Estimates, from a fitted model

ML-estimated characteristic Debye temperature [K]
V20.4Co0.285Ge3.9Ru5.415: 490
Ba3Fe2(PS4)4: 240
BaCrB4: 650
EuAl3Pd: 300
ErCo4Sb12 (Im-3): 290
CaIrP3: 380
Y2Si2Mg (No. 127): 450
LaCd3P: 220
ScRuGe0.2Si0.8: 400
VSeS: 260
LaAlPt: 210
CuI2: 130
Mo0.94Re0.06: 450
LuNi4Pt: 330
Ir0.58Rh0.324V0.036Se2: 230
BaNi13: 380
Ca5Au3O12F: 340
Cr0.92Ag0.08: 500
PtRu3P6: 510
As0.06Ga0.94: 270
LaOScS2: 350
Er4Ru2In0.98Ge3.8Si0.2: 270
CaS2Ge2: 300
TiGeO4: 680